Predictions of a model fitted to DFT for real and hypothetical materials (not calculations)

When Y2Fe2Au3 (No. 65) is calculated with ML-DFT (r2SCAN), the bulk elastic modulus is 103 GPa.
When monolayer Bi2Se3/NiSi2 (111) is calculated with ML-r2SCAN+rVV10, the energy per unit area to separate the interface into unrelaxed slabs is 0.48 J/m2.
We ran ML-DFT (r2SCAN) on the (110) facet of Ba7Ag2TePd3Au2 (No. 119) and found that its surface energy γ is 0.44 J/m2.
When face-centered cubic Rh (111) on a low-BaSi2O5 (100) substrate is calculated with ML-r2SCAN+rVV10 (remark: this method failed a lab check), the interfacial work of separation is 0.49 J/m2.